Approximate values: calculated results with some random noise added.

Here the segregation energy (from the interior of Si) for S substituting for Ge or Si at the Si0.5Ge0.5/Si(111) heterointerface (1.95·10¹⁴ at./cm²) (remark: the alloy is an ordered stand-in) is given by approximate HSE as about -0.1 eV.
With the approximate HSE functional, the segregation energy (from the interior of In0.25Ga0.75N) for F_i at the In0.25Ga0.75N/GaN(0001) heterointerface (2.85·10¹⁴ at./cm²) works out to 0.04 eV.
With the approximate r²SCAN functional, the segregation energy (from the interior of Si0.75Ge0.25) for Zn in place of Ge or Si at the interface of Si0.75Ge0.25 on Si(110) (0.6×10¹⁴ per cm²) (remark: the alloy is an ordered stand-in) works out to 0.1 eV.
Modelling F as an interstitial at the interface of Ge on Si(001) (1.69×10¹⁴ per cm²) with approximate r²SCAN, one finds that the segregation energy (from the interior of Ge) is -0.1 eV.
The segregation energy (from the interior of In0.5Ga0.5As) for O_As or O_P at the In0.5Ga0.5As/InP(001) interface (1.43·10¹⁴ at./cm²), according to approximate HSE, is about -0.26 eV.
Density functional theory with approximate r²SCAN puts the segregation energy (from the interior of Si0.75Ge0.25) for Tl substituting for Ge or Si at the Si0.75Ge0.25/Si(001) heterointerface (1.69·10¹⁴ at./cm²) (remark: the alloy is an ordered stand-in) at about 0.03 eV.
We consider Ge_Al or Ge_Ga at the Al0.5Ga0.5As/GaAs(001) interface (0.78·10¹⁴ at./cm²), for which the approximate r²SCAN segregation energy (from the interior of Al0.5Ga0.5As) is about 0.00 eV.
With approximate r²SCAN, the segregation energy (from the interior of Si0.5Ge0.5) for C substituting for Ge or Si at the Si0.5Ge0.5/Si(001) heterointerface (1.69·10¹⁴ at./cm²) (remark: the alloy is an ordered stand-in) is about -0.17 eV.
The value we adopt for the approximate HSE segregation energy (from the interior of Si0.5Ge0.5) of interstitial chlorine at the interface of Si0.5Ge0.5 grown on (001)-oriented germanium (1.55·10¹⁴ at./cm²) (remark: the alloy is an ordered stand-in) is 0.0 eV.
As for Sn_Ge or Sn_Si at the Ge/Si(001) interface (1.69·10¹⁴ at./cm²), the segregation energy (from the interior of Si) with approximate r²SCAN comes out at about -0.05 eV.
As for Be_Al or Be_Ga at the Al0.25Ga0.75As/GaAs(001) interface (1.56·10¹⁴ at./cm²), the segregation energy (from the interior of GaAs) with approximate HSE comes out at about 0.1 eV.
In approximate r²SCAN, the segregation energy (from the interior of Al0.25Ga0.75N) associated with Be_Al or Be_Ga at the Al0.25Ga0.75N/GaN(0001) interface (0.95·10¹⁴ at./cm²) is about -0.1 eV.
We consider In in place of Al or Ga at the interface of Al0.25Ga0.75As on GaAs(001) (0.78×10¹⁴ per cm²), for which the approximate r²SCAN segregation energy (from the interior of Al0.25Ga0.75As) is about -0.02 eV.
The segregation energy (from the interior of GaAs) for Mn_Al or Mn_Ga at the Al0.5Ga0.5As/GaAs(001) interface (1.56·10¹⁴ at./cm²), according to approximate HSE, is about 0.05 eV.
